ML estimates for real and hypothetical materials (not first-principles results):

At the ML-r2SCAN+rVV10 with HSE06 band edges level, R-3m Bi2Te2S(0001) on R-3m CsICl2(01-12) shows a valence band offset of Bi2Te2S with respect to CsICl2 of 1.52 eV.

According to ML-r2SCAN+rVV10 with HSE06 band edges, P-3m1 CaI2(0001) on C2/c NdNbO4(22-1), fit 2 (remark: 4f levels left out) has a valence band offset of CaI2 with respect to NdNbO4 of 0.87 eV.

At the ML-r2SCAN+rVV10 with HSE06 band edges level, Fm-3m BaO(100) on Pnma MoO3(100) shows a valence band offset of BaO with respect to MoO3 of 2.23 eV.

At the ML-r2SCAN+rVV10 with HSE06 band edges level, R-3m KLaO2(10-14) on Fd-3m Ge(100), fit 2 shows a valence band offset of KLaO2 with respect to Ge of -3.11 eV.

At the ML-r2SCAN+rVV10 with HSE06 band edges level, Fm-3m NdN(100) on P21/c Ca3WO6(10-1) (remark: 4f levels left out) shows a valence band offset of NdN with respect to Ca3WO6 of 3.13 eV.

According to ML-r2SCAN+rVV10 with HSE06 band edges, Fm-3m CaS(100) on Fd-3m Ge(110) has a valence band offset of CaS with respect to Ge of -2.21 eV.

According to ML-r2SCAN+rVV10 with HSE06 band edges, F-43m ZnTe(110) on P6_3mc ZnO(10-10) has a valence band offset of ZnTe with respect to ZnO of 1.86 eV.

According to ML-r2SCAN+rVV10 with HSE06 band edges, Fm-3m GeTe(111) on I4/mmm Sr2TiO4(001) has a valence band offset of GeTe with respect to Sr2TiO4 of 2.94 eV.

At the ML-r2SCAN+rVV10 with HSE06 band edges level, P-1 Ca2V2O7(100) on Pnma GeSe(100) shows a valence band offset of Ca2V2O7 with respect to GeSe of -3.59 eV.

According to ML-r2SCAN+rVV10 with HSE06 band edges, I-42d AgInS2(110) on Cmcm Gd3NbO7(010) (remark: 4f levels left out) has a valence band offset of AgInS2 with respect to Gd3NbO7 of 0.96 eV.

At the ML-r2SCAN+rVV10 with HSE06 band edges level, Fd-3m Ge(100) on P4_2/nmc HfO2(101) shows a valence band offset of Ge with respect to HfO2 of 4.25 eV.

According to ML-r2SCAN+rVV10 with HSE06 band edges, Fm-3m SrF2(110) on Pm-3m SrZrO3(100), fit 4 has a valence band offset of SrF2 with respect to SrZrO3 of -3.37 eV.